A fitted model's guesses for known or invented materials (not calculations)

An isolated Mo impurity in Cu was studied in ML-r2SCAN, where its enthalpy of solution from the pure element equals 2.04 eV. A (001)-oriented surface of Tl3VSe4 in Pnma, orthorhombic was studied in ML-r2SCAN, where its E_surf equals 0.14 J/m². amorphous As72Y28 oxynitride with 37% N was studied in ML-r2SCAN (remark: a learned potential made the glass), where its predicted electronic gap counting tail states equals 2.69 eV. Within ML-r2SCAN+U, FePO4 in P2/c, monoclinic (remark: without LO-TO splitting) is found to have a maximum zone-center phonon frequency (no LO-TO splitting) of 1167 cm^-1. The Ge_Ru + Ru_Ge antisite pair in BaRu2Ge2 in Cmcm, orthorhombic (charge: 0) was studied in ML-r2SCAN, where its formation energy of a pair of neighbouring anti-site defects equals 2.67 eV. Within ML-r2SCAN, LaTiSbO6 in P2/m is found to have a B_0 of 138 GPa. Within ML-r2SCAN, LaPt3Be2 in Pnma is found to have a rigidity modulus of 47.5 GPa. A (001)-oriented surface of Tm5Ti2 in C2/c, monoclinic was studied in ML-r2SCAN, where its WF equals 3.29 eV. Mn3CoSb2O9 in P63/mmc, hexagonal was studied in ML-r2SCAN+U (remark: without LO-TO splitting), where its maximum zone-center phonon frequency (no LO-TO splitting) equals 737 cm^-1. Within ML-r2SCAN, an isolated Os impurity in Ag is found to have an enthalpy of solution from the pure element of 2.89 eV. Within ML-r2SCAN, Ir4PtGa5 in P4/mmm is found to have an ω_p of 5.30 eV. TiSb2 on an AlP(001) substrate was studied in ML-r2SCAN with HSE06 band edges (remark: this method failed a lab check), where its n-SBH equals 0.63 eV.